# ML estimates for known or invented materials

| Formula | Symmetry | Case | Method | Remark | Result |
|---|---|---|---|---|---|
| Ge3Si13 | P1 | Al on Ge's site, in the growth that favours it most | ML-r²SCAN with HSE06 band edges | further charges may be stable | E<sub>form</sub> (E<sub>F</sub> at midgap) 0.53 eV |
| monoclinic silicon disulfide | P2<sub>1</sub>/c | Cl incorporated on the S sublattice, at the chemical potential limit most favorable to the defect | ML-r²SCAN with HSE06 band edges | further charges may be stable | E<sub>form</sub> (E<sub>F</sub> at midgap) 1.23 eV |
| triclinic Ag<sub>2</sub>AlAsS<sub>4</sub> | P1 | Li incorporated on the Ag sublattice, at the chemical potential limit most favorable to the defect | ML-r²SCAN+rVV10 with HSE06 band edges | further charges may be stable | E<sub>form</sub> (E<sub>F</sub> at midgap) 0.10 eV |
| rhombohedral NaLuMg<sub>2</sub>Al<sub>4</sub>Se<sub>10</sub> | R-3m | Na interstitial, at the chemical potential limit most favorable to the defect | ML-r²SCAN+rVV10 with HSE06 band edges | further charges may be stable | E<sub>form</sub> (E<sub>F</sub> at midgap) -0.13 eV |
| triclinic TlTmHfSe<sub>4</sub> | P-1 | Zr incorporated on the Tm sublattice, at the chemical potential limit most favorable to the defect | ML-r²SCAN with HSE06 band edges | further charges may be stable | E<sub>form</sub> (E<sub>F</sub> at midgap) 0.06 eV |
| monoclinic Ag<sub>2</sub>CdGeTe<sub>3</sub>Se | Cm | In incorporated on the Cd sublattice, at the chemical potential limit most favorable to the defect | ML-r²SCAN+rVV10 with HSE06 band edges | further charges may be stable | E<sub>form</sub> (E<sub>F</sub> at midgap) 0.41 eV |
| AgGa3As2Se2 | P-4m2 | Sr on Ag's site, in the growth that favours it most | ML-r²SCAN with HSE06 band edges | further charges may be stable | E<sub>form</sub> (E<sub>F</sub> at midgap) 1.48 eV |
| tetragonal RbGa<sub>7</sub>Te<sub>4</sub>S<sub>14</sub> | I4/m | Ga vacancy, at the chemical potential limit most favorable to the defect | ML-r²SCAN+rVV10 with HSE06 band edges | further charges may be stable | E<sub>form</sub> (E<sub>F</sub> at midgap) 0.88 eV |
| fischesserite (Ag<sub>3</sub>AuSe<sub>2</sub>) | - | Se interstitial, at the chemical potential limit most favorable to the defect | ML-r²SCAN with HSE06 band edges | further charges may be stable | E<sub>form</sub> (E<sub>F</sub> at midgap) 1.33 eV |
| orthorhombic AIS | - | Os incorporated on the In sublattice | an ML model of the study of a defect (r²SCAN, against HSE06's band edges, with one trapped carrier's self-interaction removed) | further charges may be stable | defect formation energy at mid-gap under the most favorable growth conditions 1.93 eV |
| double perovskite Ba<sub>2</sub>CaTeO<sub>6</sub> | - | Sb incorporated on the Te sublattice, at the chemical potential limit most favorable to the defect | ML-r²SCAN with HSE06 band edges | further charges may be stable | E<sub>form</sub> (E<sub>F</sub> at midgap) -0.89 eV |
| trigonal BaSeO<sub>2</sub> | P3<sub>1</sub>21 | Li in an interstitial position | an ML model of the study of a defect (r²SCAN, against HSE06's band edges) | further charges may be stable | defect formation energy at mid-gap under the most favorable growth conditions 1.18 eV |
| BaZrO3 | Pm-3m | interstitial H, in the growth that favours it most | ML-r²SCAN with HSE06 band edges | further charges may be stable | E<sub>form</sub> (E<sub>F</sub> at midgap) 0.93 eV |
| rhombohedral Cs<sub>4</sub>BeBi<sub>2</sub> | R-3m | Al in an interstitial position | an ML model of the study of a defect (r²SCAN+rVV10, against HSE06's band edges) | further charges may be stable | defect formation energy at mid-gap under the most favorable growth conditions 1.63 eV |
| monoclinic Mg<sub>5</sub>Si<sub>2</sub>N<sub>6</sub> | C2/m | N vacancy, at the chemical potential limit most favorable to the defect | ML-r²SCAN with HSE06 band edges | further charges may be stable | E<sub>form</sub> (E<sub>F</sub> at midgap) 1.06 eV |
| Bi2Ge3O9 | P63/m | P on Ge's site | an ML model of the study of a defect (r²SCAN, against HSE06's band edges, with one trapped carrier's self-interaction removed) | further charges may be stable | defect formation energy at mid-gap under the most favorable growth conditions 0.07 eV |